Machine-learning estimates, not calculations

## cubic YP(100)/orthorhombic ZrSi(010) interface
ML-predicted r²SCAN+rVV10 results
work of interfacial separation: 1.2 J m⁻²